Estimates, from a fitted model

For each compound: ML-estimated compression modulus [GPa]; ML-estimated enthalpy of formation [eV/atom]; ML-estimated highest zone-center phonon frequency [THz]; ML-estimated melting temperature [kelvin]
FeY<sub>3</sub> 48.3 -0.06 5.4 1189
La<sub>6</sub>Mn<sub>23</sub> 70 -0.07 7.6 1325
Br<sub>3</sub>CuRb 15.2 -1.14 6.4 707
Cr<sub>1.2</sub>Ga<sub>0.8</sub>O<sub>3</sub> (No. 167) 219 -2.34 21 2268
H<sub>3</sub>O<sub>3</sub>Sc 52 -2.08 120 914
Ag<sub>3</sub>Co<sub>2</sub>O<sub>4</sub> 140 -0.77 17 1384
Cs<sub>0.1</sub>K<sub>0.9</sub>Cl 17.7 -2.27 4.8 979
NdMnAsO<sub>0.96</sub>F<sub>0.04</sub> 75 -2.06 13 1776
LaTlMoO5 49.0 -2.44 26 1362
InBiS (Pnma) 27.4 -0.41 7.9 897
Cd<sub>9</sub>S<sub>12</sub>Se<sub>3</sub>Si<sub>2</sub>Ti 44.9 -0.82 15 1264
BiO<sub>4</sub>Zr (No. 60) 129 -2.47 22 1723
CeLi2Si4 68 -0.44 16 1276
Al<sub>4</sub>AuLaSi<sub>2</sub> 94 -0.51 12 1412
Ca<sub>2</sub>Ni<sub>0.6</sub>Fe<sub>0.4</sub>ReO<sub>6</sub> 169 -2.40 22 1630
Mn<sub>1.13</sub>Sb<sub>0.7</sub>Zn<sub>0.3</sub> 54 -0.18 6.7 1080
Li<sub>0.96</sub>Cu<sub>0.04</sub>OH 17.7 -1.62 110 751
NiSiTa 217 -0.65 13 2095
Ba<sub>0.92</sub>Ni<sub>4</sub>Sb<sub>4.7</sub>Sn<sub>7.3</sub> (No. 204) 84 -0.33 6.3 1068
Cd<sub>1.57</sub>Ag<sub>2.43</sub> 81 -0.07 4.7 875
Sr0.1Ba0.9O 75 -2.87 8.1 2072
Cu<sub>4</sub>Ga<sub>4</sub>Ta<sub>3</sub> 160 -0.20 7.9 1453
Gd<sub>4</sub>Mg<sub>3</sub>O<sub>8</sub> 140 -3.44 17 2306
AlCW<sub>2</sub> 262 -0.14 19 2369